At the ML-HSE06 with spin-orbit coupling level, BaYAuSeS2 [Cmcm] shows an estimated E_gap of 2.2 eV.

At the ML model of an optimally tuned hybrid level, triclinic Sr4Zr3Ga12CS26 [P1, triclinic] shows an estimated E_gap of 3.2 eV.

According to ML-HSE, tetragonal RbIn9P8Te2 [I-4m2, tetragonal] has an estimated E_gap of 0.8 eV.

At the ML-DD-r2SCANH level, ScBeAlC2 [P3m1] shows an estimated E_gap of 1.1 eV.

According to ML-GW (G0W0@r2SCAN), Na3Y4CuO8 [P-1] has an estimated E_gap of 4.4 eV.

At the ML-HSE level, Ga4As3P [I-42m] shows an estimated E_gap of 1.8 eV.

According to ML-G0W0@HSE06 with spin-orbit coupling, triclinic Ca8Ta7VO24(O2)4 [P1, triclinic] has an estimated E_gap of 5.1 eV.

According to ML-HSE, monoclinic Sr10Sb3P3F2 [P2_1, monoclinic] has an estimated E_gap of 1.8 eV.

According to an ML model of an optimally tuned hybrid with spin-orbit coupling, CaGeO4 [P-1] has an estimated E_gap of 6.2 eV.

According to ML-HSE, green phase BaTm2CuO5 (remark: 4f levels left out) has an estimated E_gap of 3.8 eV.

At the ML-HSE level, monoclinic KPtAsS2 [P2_1, monoclinic] shows an estimated E_gap of 2.5 eV.

At the ML-HSE level, cubic HfZrMnIr [F-43m, cubic] shows an estimated E_gap of 0.0 eV.